{"formula": "Sc₄MgK₂TeO₁₁", "sg": "C2/c", "case": "T/K = 300", "xc": "ML-DFT (r2SCAN)", "lattice thermal diffusivity [mm²/s]": 1.92}
{"formula": "Ruddlesden-Popper Ba₂ZrS₄ (110)/trigonal calcium metaantimonate (101̄2) heterostructure", "xc": "ML-r2SCAN+rVV10 with HSE06 band edges", "CBO (Ba₂ZrS₄ relative to CaSb₂O₆) [eV]": -0.98}